Compound	Functional	Remark	Schottky barrier height for electrons [eV]
BeS (111)A [F-43m] covered by Ti3AlC (110) [Pm-3m], coincidence cell 3	ML-r2SCAN+rVV10 with HSE06 band edges	this method failed a lab check	0.97